Estimated by a model fitted to DFT

crystal & theory & remark & work of separation [J/m²] \\
\hline
Re (0001) covered by YB12 (111) & ML-r2SCAN+rVV10 & - & 6.2 \\
V (100) covered by Pd7Se2 (10-1) & ML-r2SCAN+rVV10 & - & 4.5 \\
P4/mmm CoPt(100) on Ia-3 Dy2O3(110) & ML-r2SCAN+rVV10 & this method failed a lab check: work of separation & 2.2 \\
Cu3Au(111) on LaB6(111) (calcium hexaboride structure) & ML-r2SCAN+rVV10 & this method has passed no lab check, and failed one on pairs that react & 1.7 \\
Pm-3m NiAl(110) on I41/amd Mo2N(100) & ML-r2SCAN+rVV10 & - & 3 \\
hexagonal NbN (10-11) covered by YMg (100) & ML-r2SCAN+rVV10 & - & 3.3 \\
Bi2TeO5 (100) covered by Cu2CdSnS4 (001) & ML-r2SCAN+rVV10 & - & 0.4 \\
R-3m CuCrO2(1-102) on I4/mcm TlSe(211) & ML-r2SCAN+rVV10 & - & 0.8 \\
Pm-3m Ni3Si(100) on Fm-3m LiI(100) & ML-r2SCAN+rVV10 & this method failed a lab check: work of separation & 0.9 \\
TbZn (100) covered by Cu (100) & ML-r2SCAN+rVV10 & - & 3.3 \\
KNbO3 (100) covered by LiCl (100) & ML-r2SCAN+rVV10 & - & 0.3 \\
NiGe (101) covered by Cu (110) & ML-r2SCAN+rVV10 & - & 3.2 \\
I-42m V3S(110) on P63/mmc Be(0001) & ML-r2SCAN+rVV10 & - & 3 \\
Mo (110)/ZrSi2 (001) (C49 type) interface & ML-r2SCAN+rVV10 & this method has passed no lab check, and failed one on pairs that react & 4 \\
Pa-3 CuS2(110) on Fm-3m GeTe(100) & ML-r2SCAN+rVV10 & this method failed a lab check: work of separation & 0.5 \\
PaAs2 (001) covered by Mg (10-11) & ML-r2SCAN+rVV10 & - & 1.4 \\
Fd-3m LuRh2(110) on Fm-3m CaF2(110) & ML-r2SCAN+rVV10 & this method failed a lab check: work of separation & 1.1 \\
Li3TaO4 (001) covered by AuBr (001) & ML-r2SCAN+rVV10 & - & 0.3 \\
WP2 (010) covered by Ti8C5 (01-15) & ML-r2SCAN+rVV10 & - & 3 \\
Pbcm TlF(100) on F-43m SiGe(110) & ML-r2SCAN+rVV10 & - & 0.4 \\
Fe2B (211) covered by HoRh (110) & ML-r2SCAN+rVV10 & - & 3.4 \\
GdScO3 (100) covered by BaSrTi2O6 (100) [perovskite (110)] & ML-r2SCAN+rVV10 & - & 2.8 \\
LaSF (001) covered by Sr3Sn2O7 (100) & ML-r2SCAN+rVV10 & - & 0.9 \\
CuAl2 (101) covered by Ag (100) & ML-r2SCAN+rVV10 & - & 2.2 \\